Note: every value here is a machine-learned estimate of the named method's result; none was calculated or measured. Some random noise has been added.

Surrogate r2SCAN+rVV10 predicts the impurity-modified work of separation for the Re(0001)/ZrO₂(-111) (baddeleyite structure) boundary decorated with C impurities at 9.8e14 cm⁻² (remark: this method failed a lab check: a work of adhesion's change between two substrates) to be about 1.2 J m-2.
Within surrogate r2SCAN+rVV10, the work of adhesion (energy per area to part the interface into relaxed surfaces, leaving the impurity where the energy is lower) for the Ca(001)/ReB₂(11-20) (rhenium diboride type) interface after the addition of Cl at 0.38 monolayer coverage (remark: this method has passed no lab check, and failed one on pairs that react) comes to 2.61 J m-2.
System: Cl on Si's site next to Nb on Si's site in diamond cubic Si (Fd-3m); functional: surrogate HSE; binding energy (neutral defects, positive = bound): 2.2 eV.
Note that the surrogate r²SCAN relaxed adhesion energy (work per area to split the interface, minimized over which surface keeps the impurity) for a layer of Pb(111) on a substrate of MgO(110) (rock salt type) with a sheet density of 1.1e15 N atoms per cm² sandwiched between them (remark: not checked against measurements) is 0.07 J m-2.
Next is Y on Si's site next to interstitial Nb in zinc-blende SiGe (F-43m, an ordered alloy), where surrogate HSE puts the association energy for neutral defects (positive means attraction) at 2.4 eV.
For the Eb for neutral defects (isolated defects minus complex) for the Cd–B complex (Cd(Ge)–B(Ge)) in Ge, the surrogate HSE value is about 0.5 eV.
Result for one In atom in place of a host Si atom at the boundary between Si(100) and a film of Ga (remark: an idealized interface), surrogate r²SCAN level, segregation energy (dopant energy at the best interface site minus that inside the semiconductor): -1.3 eV.
For Ba on Al's site next to interstitial F in α-Al2O3 (R-3c), the Eb (positive = bound) for neutral defects expected from surrogate HSE is about 1.0 eV.
In this work, the relaxed interfacial work of separation for a layer of RuAl(110) on a substrate of IrO₂(110) (rutile type) with H at a dose of 1.0e15 cm^-2 sandwiched between them (remark: this method has passed no lab check, and failed one on pairs that react) at the surrogate r2SCAN+rVV10 level is 1.5 J m-2.
In the surrogate HSE description of the complex formed by a Cr dopant on a Si site and a Ta dopant on a Si site in Si₂N₂O (Cmc2₁, No. 36), the Eb (positive means attraction) for neutral defects is 4.35 eV.
Note that the surrogate HSE total neutral-cluster binding energy for a complex of one vacancy and three Mg and one Ga on adjoining lattice sites in diamond cubic Si (Fd-3m) is 6.5 eV.
